Approximate values from a learned model for possibly hypothetical materials

zirconium copper arsenide ZrCuAs (space group I4/mmm)
functional: ML-r²SCAN
lowest plasmon: 18.3 eV

Fe3Ru2Ga2 (space group R-3m)
functional: ML-r²SCAN
lowest plasmon: 18.5 eV

molybdenum indium aluminum arsenide Mo4InAlAs2 (space group P-6m2)
functional: ML-r²SCAN
lowest plasmon: 19.9 eV

Hf-Co-Zn compound Hf5Co6Zn (space group Immm)
functional: ML-r²SCAN
lowest plasmon: 16.4 eV

Zr-Ni-Rh compound ZrNiRh5 (space group P4/mmm)
functional: ML-r²SCAN
lowest plasmon: 10.3 eV

AuGa4Rh (space group F-43m)
functional: ML-r²SCAN
lowest plasmon: 14.2 eV

AgY6Sb2Se3 (space group C2/m)
functional: ML-r²SCAN
lowest plasmon: 15.2 eV

Sr-Zr-Pd-Pt compound Sr2ZrPd3Pt4 (space group P-4m2)
functional: ML-r²SCAN
lowest plasmon: 10.5 eV

Sc-Co-Pd compound Sc4CoPd3 (space group P4/mmm)
functional: ML-r²SCAN
lowest plasmon: 11.6 eV

magnesium hafnium nitride MgHf3N4 (space group I4/mmm)
functional: ML-r²SCAN
lowest plasmon: 2.2 eV

Zr-Rh-Cu compound Zr3Rh4Cu (space group Pmmm)
functional: ML-r²SCAN
lowest plasmon: 11.7 eV

Rh-In compound RhIn6 (space group R-3m)
functional: ML-r²SCAN
lowest plasmon: 12.0 eV